Crystal  Space group  Functional  Remark  Result
a-Zr-Ti-Bi-O (cation ratio Zr:Ti:Bi = 60:26:14)  -  ML-r2SCAN  a learned potential made the glass  static dielectric constant 25.7
HfTiIr  I4mm  ML-r2SCAN  -  shear modulus 83 GPa
AlN(000-1) covered by WB  -  ML-r²SCAN with HSE06 band edges  this method failed a lab check  electron barrier 2.30 eV
CoTi7(CO3)16  P-1  ML-r2SCAN  without LO-TO splitting  highest zone-center phonon 1737 cm-1